These calculated values have been blurred a little, so none is exact.

Next is nickel diffusing interstitially in cuprite Cu2O (charge state +1, unpaired electrons: 1), where approximate HSE06 puts the migration barrier (in all three dimensions) at 0.43 eV.
The migration barrier (in all three dimensions) that approximate r2SCAN assigns to V_Ti-mediated Mn_Ti diffusion in rocksalt TiN is about 3.56 eV.
Question: For iron diffusing interstitially in monoclinic ZrO2 (charge state 0, unpaired electrons: 2), what is the migration barrier (within the (1 0 0) plane) in approximate HSE06? Answer: about 2.0 eV.
Method: approximate r2SCAN; property: migration barrier (in all three dimensions); structure: V_Zn-mediated Ti_Zn diffusion in zincblende ZnSe (charge state 0); value: 1.20 eV.
